# ML estimates

According to ML-r²SCAN+rVV10, LaRuZn2 (Cmcm) has a K0 of 85 GPa.
At the ML-r2SCAN level, OsFe2YB2 (P6_422) shows a K0 of 191 GPa.
According to ML-r2SCAN, Cu4CrTe4 (I-42m) has a K0 of 56 GPa.
At the ML-r²SCAN+rVV10 level, C11H16O8 (P2_1) shows a K0 of 15.7 GPa.
At the ML-r2SCAN level, Ti18Hg8N27 (P-3m1) shows a K0 of 152 GPa.
According to ML-r2SCAN, LaLiTe2 (P-3m1) has a K0 of 28.4 GPa.
At the ML-r2SCAN level, PdOs5 (Cmmm) shows a K0 of 358 GPa.
According to ML-r2SCAN, Pr15Er2Mn3Si17 (C2/m) has a K0 of 76 GPa.
At the ML-r2SCAN level, Np4US10 (I4/m) shows a K0 of 77 GPa.
At the ML-r²SCAN+rVV10 level, Bi4Y2Se9 (P4/mbm) shows a K0 of 52 GPa.
According to ML-r2SCAN, Sn3CuPd12 (P4/mmm) has a K0 of 168 GPa.
At the ML-r²SCAN+rVV10 level, Nd21Gd7Zr4O8 (Pm-3m) shows a K0 of 61 GPa.
According to ML-r2SCAN, BiGaGeO5 (C2/c) has a K0 of 135 GPa.
At the ML-r2SCAN level, Fe6As4O15 (P1) shows a K0 of 60 GPa.
At the ML-r²SCAN+rVV10 level, SnNiYH (Pnma) shows a K0 of 100 GPa.
According to ML-r²SCAN+rVV10, Hf6AcSbS2O15 (P-42m) has a K0 of 160 GPa.